tetragonal Mo4 Pt2 Sb1 Te7 (102) surface (space group No. 123); ML-r2SCAN+rVV10; work function: 4.69 eV
monoclinic Ga1 Li1 O6 Ti2 (space group No. 8); ML-r2SCAN; electronic permittivity by r2SCAN: 4.70
rhombohedral Al2 N6 Si3 (space group No. 167), aluminum vacancy migration, ion charge: 3, path: the easiest; ML-HSE06 on a learned potential's paths; migration barrier: 1.93 eV
cubic CaS(100) on top of rhombohedral RbNdS₂(101̄1); ML-r2SCAN+rVV10 (remark: this method failed a lab check); work of separation: 0.33 J/m²